* Cd1 Hg2 Se2 Si1 Te2 (space group C2, monoclinic): ML-HSE06 hybrid DFT RI 3.0
* RbAgO (space group Pnma): ML-r2SCAN meta-GGA RI 1.9
* Mg1 S2 (space group P-421m, tetragonal): ML-HSE06, of the electrons alone, at long wavelengths RI 2.1
* Ti2ZrO6 (space group P42/mnm): ML-HSE06, on the structure from r2SCAN, of the electrons alone, at long wavelengths RI 2.4
* Ba1 Mg1 O5 Pr2 (space group C2/c, monoclinic): ML-r2SCAN+U and HSE06 RI 2.0
* Ga2 Ge3 O12 Sr3 (space group P-1, triclinic): ML-HSE06 hybrid DFT RI 1.8
* Ni1 O4 W1 (space group P-1, triclinic): ML-r2SCAN and HSE06 RI 2.1
* MgGe3O4 (space group Pm-3m): ML-HSE06, on the structure from r2SCAN+U, of the electrons alone, at long wavelengths RI 2.5